Learned estimates of DFT results for possibly hypothetical materials.

formula & space group & theory & result \\
\hline
CdCoP2O7 & P1 & ML-HSE06, on the structure from r2SCAN+U & optical permittivity ε$_{opt}$ 2.97 \\
Ca4HoO(BO3)3 & Cm & ML-r2SCAN and HSE06 & optical permittivity ε$_{opt}$ 2.87 \\
Sr$_{5}$Mg$_{3}$Zn$_{3}$I$_{20}$ & P2$_{1}$/m & ML-DFT-r2SCAN & r2SCAN electronic dielectric constant 4.01 \\
K$_{2}$RbY$_{2}$ZrHS$_{7}$ & P2$_{1}$ & ML-DFT-r2SCAN & r2SCAN electronic dielectric constant 4.57 \\
Ca$_{2}$GaSbN$_{4}$ & Pmn2$_{1}$ & ML-DFT-r2SCAN & optical permittivity ε$_{opt}$ 5.52 \\
KBa$_{2}$V$_{3}$O$_{10}$ & P2/c & ML-DFT-r2SCAN & r2SCAN electronic dielectric constant 3.28 \\
Mg$_{14}$ZnNiO$_{16}$ & P4/mmm & ML-DFT-HSE06 & optical permittivity ε$_{opt}$ 3.15 \\
BaZn$_{2}$(PO$_{4}$)$_{2}$ & P-1 & ML-DFT-r2SCAN & optical permittivity ε$_{opt}$ 2.70 \\